Q: What does ML-r2SCAN+rVV10 give for the Zn (0001)–brookite-type TiO2 (110) interface (remark: this method failed a lab check)?
A: The work of separation is 0.60 J m-2.

Q: What does ML-r2SCAN+rVV10 give for the Rh (001)–Ti-terminated Ti2GaC (0001) interface (remark: this method failed a lab check)?
A: The work of separation is 6.38 J m-2.

Task: estimate the ML-r2SCAN+rVV10 result for Ba(110) on MgF2(100) (rutile structure) (remark: this method failed a lab check).
Answer: work of separation 0.50 J m-2

Task: estimate the ML-r2SCAN+rVV10 result for the Re (0001)–Ta2Si (112) interface (remark: this method failed a lab check).
Answer: work of separation 4.82 J m-2

Task: estimate the ML-r2SCAN+rVV10 result for CuAu(101) on LaAlO3(11−20) (rhombohedral perovskite structure) (remark: this method failed a lab check).
Answer: work of separation 1.01 J m-2

Q: What does ML-r2SCAN+rVV10 give for the Pd (111)–Ta2B (101) interface (remark: this method failed a lab check)?
A: The work of separation is 5.00 J m-2.

Q: What does ML-r2SCAN+rVV10 give for the CuPd (110)–Ta-terminated Ta2N (10−11) interface (remark: this method failed a lab check)?
A: The work of separation is 4.59 J m-2.

Q: What does ML-r2SCAN+rVV10 give for the Pb (111)–TiAl-terminated Ti3AlC (001) interface (remark: this method failed a lab check)?
A: The work of separation is 1.62 J m-2.

Q: What does ML-r2SCAN+rVV10 give for Au(111) on TiSi2(010) (C54 structure) (remark: this method failed a lab check)?
A: The work of separation is 2.61 J m-2.

Task: estimate the ML-r2SCAN+rVV10 result for the Sn (100)–OsB2 (210) interface (remark: this method failed a lab check).
Answer: work of separation 1.82 J m-2

Task: estimate the ML-r2SCAN+rVV10 result for the In (101)–B-terminated TiB2 (0001) interface (remark: this method failed a lab check).
Answer: work of separation 2.42 J m-2

Q: What does ML-r2SCAN+rVV10 give for Ru(0001) on La2SiO5(100) (X1 oxyorthosilicate structure) (remark: this method failed a lab check)?
A: The work of separation is 1.17 J m-2.